Properties predicted by machine learning:

Calculations on the junction between CaSnO3 and SrHfO3 (substrate: PbHfO3(001)) with an ML model of a dielectric-dependent hybrid with spin–orbit coupling (remark: this method failed a lab check) yield a CBO (SrHfO3 relative to CaSnO3) of 2.2 eV.
Calculations on 76.6HfO2-9.7Ta2O5-4.6Sc2O3-9.1TiO2 glass (mol%) with ML-r2SCAN+rVV10 (remark: a learned potential made the glass) yield a ΔE_form of -3.6 eV/atom.
Calculations on Ba4Zr2Cu4NiS12 [Pc] with ML-DFT (r2SCAN) (remark: without LO-TO splitting) yield a highest phonon wavenumber at q = 0 (without LO–TO splitting) of 391 cm⁻¹.
Calculations on Hf2Au on 3C-SiC(110) with ML-r2SCAN with HSE06 band edges (remark: this method failed a lab check) yield a Schottky barrier Φn of 0.4 eV.
Calculations on MgAl2SiP4 [I-42m] with ML-hybrid DFT (HSE06) yield an estimated E_gap of 2.2 eV.
With ML-r2SCAN+rVV10, we obtain for amorphous Ge19As60Na21 (remark: a learned potential made the glass) a density (d) of 4.4 g/cm^3.
Calculations on the (112) surface of YCo4Al8 [I4/mmm] with ML-DFT (r2SCAN) yield a specific surface energy of 1.9 J/m2.
With ML-DFT (r2SCAN), we obtain for SmHfZr4SiNbO16 [P1] an enthalpy of formation of -3.5 eV/atom.
Calculations on In24Se44Te32 glass with ML-r2SCAN+rVV10 (remark: a learned potential made the glass) yield a density (d) of 5.5 g/cm^3.
Calculations on GdCd2Ga5GeIr3 [P1] with ML-DFT (r2SCAN) yield a modulus of elasticity in shear of 43 GPa.
Calculations on ScNi3Cu2 [Cmmm] with ML-DFT (r2SCAN) yield an estimated E_gap of 0.0 eV.
Calculations on BaCu5Si3 [Cmcm] with ML-DFT (r2SCAN) yield an estimated E_gap of 0.0 eV.